Predictions of a model fitted to DFT:

ML-r2SCAN+U predicts that copper(II) tantalate (CuTa2O6) (No. 136) has a predicted band-gap energy of 1.73 eV.
ML-r²SCAN predicts that TiSi on InGaP2(110) has an interfacial energy σ of 0.69 J/m2.
ML-r2SCAN+rVV10 predicts that CuInGeS4 (I-4) has an enthalpy of formation of -0.52 eV atom⁻¹.
ML-r²SCAN predicts that Ac5Te7 (No. 12) has a predicted band-gap energy of 0.00 eV.
ML-r²SCAN gives HfTa4Ti12In2Pd4 (No. 107) a predicted band-gap energy of 0.00 eV.
ML-r2SCAN+rVV10 gives the Mg2Si(110)/Cu2ZnSnS4(100) interface (remark: this method failed a lab check) a work of separation W_sep of 1.48 J/m2.
ML-HSE06 gives Ga7FeBr22Cl2 (No. 4) a high-frequency dielectric constant of 3.35.
ML-r²SCAN gives Y3Mo on top of a-HfO2 (remark: a learned potential made the glass; this method failed a lab check) an effective work function of 3.28 eV.